A fitted model's guesses for possibly hypothetical materials (not first-principles results):

(1-20)-oriented CaGe4Te5 surface (No. 1)
functional: ML-r²SCAN+rVV10
E_surf: 0.4 J m⁻²